Estimated by a model fitted to DFT

* Al (100) on top of NaYS₂ (0001): estimated r2SCAN+rVV10 (remark: this method failed a lab check: work of separation) work of interfacial separation 0.3 J/m^2
* P6/mmm NbB2(11-20) on I4/m Ti4O5(100): estimated r2SCAN+rVV10 work of interfacial separation 3.3 J/m^2
* Fe (100) on top of Ni₂B (211): estimated r2SCAN+rVV10 work of interfacial separation 4.1 J/m^2
* P4/mmm FePt(101) on R-3m CsICl2(10-11): estimated r2SCAN+rVV10 (remark: this method failed a lab check: work of separation) work of interfacial separation 1.4 J/m^2
* C2/m NbSb2(001) on Pnma BeAl2O4(100): estimated r2SCAN+rVV10 (remark: this method failed a lab check: work of separation) work of interfacial separation 1.6 J/m^2
* P42/mnm MoO2(101) on R-3m Ba3P2O8(0001): estimated r2SCAN+rVV10 (remark: this method failed a lab check: work of separation) work of interfacial separation 0.6 J/m^2
* CaO (100) on top of CaSO₄ (010): estimated r2SCAN+rVV10 work of interfacial separation 0.5 J/m^2
* Mg (101̄1) on top of TaN (101̄0) (P6̄m2): estimated r2SCAN+rVV10 work of interfacial separation 1.8 J/m^2
* Zr₂InN (0001) on top of CaSe (100): estimated r2SCAN+rVV10 (remark: this method failed a lab check: work of separation) work of interfacial separation 1.1 J/m^2
* C2/c Cu6Sn5(001) on Pm-3m TlCl(110): estimated r2SCAN+rVV10 (remark: this method failed a lab check: work of separation) work of interfacial separation 0.7 J/m^2
* LaPd₃ (111) on top of SrAg₅ (0001): estimated r2SCAN+rVV10 work of interfacial separation 2.2 J/m^2
* SrAgP (0001) on top of Ca₂PI (0001): estimated r2SCAN+rVV10 work of interfacial separation 1.3 J/m^2
* Ti(0001) on WSi2(101) (molybdenum disilicide structure): estimated r2SCAN+rVV10 (remark: this method has passed no lab check, and failed one on pairs that react) work of separation (WoS) 4.5 J/m^2
* Pm-3m PaIr3(111) on P63/mmc WS2(0001): estimated r2SCAN+rVV10 (remark: this method failed a lab check: work of separation) work of interfacial separation 1.2 J/m^2
* Ta₃B₂ (111) on top of Th (100): estimated r2SCAN+rVV10 work of interfacial separation 3.5 J/m^2
* NiAl (110) on a Si-terminated La₂SiO₅ (010) (X1 oxyorthosilicate type) substrate: estimated r2SCAN+rVV10 (remark: this method failed a lab check: a work of adhesion's change between two substrates) work of separation (WoS) 1 J/m^2